Estimated by a model fitted to DFT

- Pm-3m FeCo(110) on P63/mmc Hf(10-11): surrogate r²SCAN+rVV10 W_sep 4.53 J/m²
- Cmcm Nb2B3(010) on I4/mmm TaNi2(110): surrogate r²SCAN+rVV10 W_sep 4.37 J/m²
- BaO-terminated BaSnO3(001) (cubic perovskite structure)–TiN(001) interface: surrogate r²SCAN+rVV10 (remark: this method failed a lab check: a work of adhesion's change between two substrates) W_sep 0.9 J/m²
- Cu(100) [Fm-3m]/Hf3Ge2(100) [P4/mbm] junction: surrogate r²SCAN+rVV10 W_sep 3.25 J/m²
- Pt(100) [Fm-3m]/YB12(100) [Fm-3m] junction: surrogate r²SCAN+rVV10 W_sep 4.99 J/m²
- P6/mmm TaB2(10-12) on F-43m CuI(100): surrogate r²SCAN+rVV10 (remark: this method failed a lab check: work of separation) W_sep 1.51 J/m²
- C-terminated Ti3AlC(001) (antiperovskite structure)–Al(001) interface: surrogate r²SCAN+rVV10 (remark: this method has passed no lab check, and failed one on pairs that react) W_sep 2.5 J/m²
- P6322 BaAl2O4(0001) on P312 SrGeTeO6(0001): surrogate r²SCAN+rVV10 W_sep 1.43 J/m²
- Pnma Cr3C(010) on R-3m Th3N4(0001): surrogate r²SCAN+rVV10 (remark: this method failed a lab check: work of separation) W_sep 3.54 J/m²
- Cu2CdSiSe4(010) [Pmn2_1]/TlBiTe2(01-12) [R-3m] junction: surrogate r²SCAN+rVV10 W_sep 0.33 J/m²
- SrSnO3(001) (orthorhombic perovskite structure)–TiN(001) interface: surrogate r²SCAN+rVV10 (remark: this method failed a lab check: a work of adhesion's change between two substrates) W_sep 2.12 J/m²
- PtCoO2(0001) [R-3m]/Pd4S(001) [P-42_1c] junction: surrogate r²SCAN+rVV10 W_sep 4.36 J/m²